Estimates for ideal, clean interfaces

ML-predicted r2SCAN+rVV10 predicts that a film of Ba2ZnBi2(011) on TiO2(110) [P42/mnm] has a work of interfacial separation of 1.09 J/m².
ML-predicted r2SCAN+rVV10 gives a film of AuSn4(010) on LaSb(100) a work of interfacial separation of 0.97 J/m².
ML-predicted r2SCAN+rVV10 gives a film of Ca2Nb2O7(110) on SrBi2O4(100) a work of interfacial separation of 0.51 J/m².
ML-predicted r2SCAN+rVV10 predicts that a film of BaSrTi2O6(100) [perovskite (110)] on LaFeO3(100) has a work of interfacial separation of 2.86 J/m².
ML-predicted r2SCAN+rVV10 gives a film of ZrB2(10-11) on Ir3Ge7(110) a work of interfacial separation of 2.91 J/m².
ML-predicted r2SCAN+rVV10 gives a film of Hf5Si3(10-11) on PdHg(110) a work of interfacial separation of 3.06 J/m².
ML-predicted r2SCAN+rVV10 gives Cmcm Nb2B3(010) on Pnma GaO2H(100) (remark: this method failed a lab check: work of separation) a work of interfacial separation of 1.76 J/m².
ML-predicted r2SCAN+rVV10 gives a film of LiI(100) on NiO(100) a work of interfacial separation of 0.5 J/m².
ML-predicted r2SCAN+rVV10 gives a film of NiB(111) on NaLuS2(10-14) (remark: this method failed a lab check: work of separation) a work of interfacial separation of 0.73 J/m².
ML-predicted r2SCAN+rVV10 gives Pa-3 PtP2(100) on Fm-3m MgO(100) a work of interfacial separation of 0.56 J/m².
ML-predicted r2SCAN+rVV10 gives a film of Ru7B3(10-10) on MoC(10-10) a work of interfacial separation of 4.76 J/m².
ML-predicted r2SCAN+rVV10 gives a film of β-W(111) on Nb3Au(100) a work of interfacial separation of 5.59 J/m².
ML-predicted r2SCAN+rVV10 predicts that I4/mmm MoSi2(101) on Cmcm NiB(110) has a work of interfacial separation of 3.39 J/m².
ML-predicted r2SCAN+rVV10 predicts that a film of TiSe2(0001) on SnSe(010) [Cmcm] (remark: this method failed a lab check: work of separation) has a work of interfacial separation of 0.44 J/m².
ML-predicted r2SCAN+rVV10 predicts that Al(001)/CaWO4(112) (scheelite type) (remark: this method failed a lab check: a work of adhesion's change between two substrates) has a work of separation (WoS) of 0.62 J/m².
ML-predicted r2SCAN+rVV10 gives Pnma TiB(210) on Fm-3m TaC(100) a work of interfacial separation of 3.79 J/m².
ML-predicted r2SCAN+rVV10 gives a film of Mg(10-11) on Cr3C2(001) a work of interfacial separation of 2.6 J/m².
ML-predicted r2SCAN+rVV10 gives a film of LaOS(110) on Ge(111) a work of interfacial separation of 0.96 J/m².
ML-predicted r2SCAN+rVV10 predicts that a film of ScPd3(100) on TiO2(112) [I41/amd] (remark: this method failed a lab check: work of separation) has a work of interfacial separation of 1.87 J/m².
ML-predicted r2SCAN+rVV10 gives I-42m V3S(101) on Pmmn Cu3Sn(001) a work of interfacial separation of 2.43 J/m².
ML-predicted r2SCAN+rVV10 gives a film of NbC(100) on Pt3Si(10-1) a work of interfacial separation of 2.35 J/m².
ML-predicted r2SCAN+rVV10 gives a film of Ba3SnO(100) on Bi(0001) a work of interfacial separation of 1.01 J/m².
ML-predicted r2SCAN+rVV10 predicts that Pm-3m ScRh3(110) on R-3m PtTe(0001) has a work of interfacial separation of 2.25 J/m².
ML-predicted r2SCAN+rVV10 predicts that a film of Pd3Sn(110) on VTc(110) has a work of interfacial separation of 3.72 J/m².
ML-predicted r2SCAN+rVV10 predicts that a film of NaNO3(0001) on ZnTiO3(0001) has a work of interfacial separation of 0.43 J/m².
ML-predicted r2SCAN+rVV10 predicts that a film of Fe2B(101) on Zr3O(11-23) has a work of interfacial separation of 4.17 J/m².
ML-predicted r2SCAN+rVV10 gives a film of Ta2Te3(20-1) on NaHoS2(0001) (remark: this method failed a lab check: work of separation) a work of interfacial separation of 0.29 J/m².
ML-predicted r2SCAN+rVV10 predicts that I4/mmm In(001) on Pm-3m LuPd(100) has a work of interfacial separation of 2.62 J/m².
ML-predicted r2SCAN+rVV10 predicts that P6222 NbSi2(10-10) on Cmcm Nb2B3(010) has a work of interfacial separation of 4.02 J/m².
ML-predicted r2SCAN+rVV10 predicts that Im-3m Li(111) on P-6m2 MoC(11-20) has a work of interfacial separation of 2.55 J/m².
ML-predicted r2SCAN+rVV10 gives a film of CoPt(101) on cubic CdS(110) (remark: this method failed a lab check: work of separation) a work of interfacial separation of 1.3 J/m².
ML-predicted r2SCAN+rVV10 gives a film of Cu3Ge(001) on δ-NbN(100) a work of interfacial separation of 1.71 J/m².